Estimates, from a fitted model

For each compound: ML-estimated thermal conductivity k [W/mK]; ML-estimated heat of formation [eV/atom]
Ba3Ge2Te6, 0.69 -1.2
TlCuTe, 0.73 -0.21
CdZrSe<sub>3</sub>, 1.2 -1.2
CaCuH2S3, 1.5 -0.9
FePdSb, 11 -0.28
Cs2ZrTeO6, 3.4 -2.3
Sn<sub>2</sub>InGdS<sub>5</sub>, 0.70 -1.0
S<sub>0.8</sub>Mo<sub>0.2</sub>O<sub>3</sub>, 2.8 -1.4
Te<sub>6</sub>C<sub>6</sub>, 9 0.67
CoLa<sub>2</sub>Sb, 1.7 -0.74
NaTa6IO18, 2.1 -2.8
Mg<sub>0.23</sub>Tm<sub>0.001</sub>Mo<sub>1.769</sub>O<sub>4</sub>, 6.2 -2.1
SrGeO2, 2.4 -2.3
Zn0.7Be0.3Se, 5.3 -0.9
Cu<sub>4</sub>Ta<sub>2</sub>Te<sub>3</sub>, 4.0 -0.25
Ca<sub>6</sub>Sb<sub>2</sub>Rh<sub>4</sub>S<sub>15</sub>, 1.4 -1.3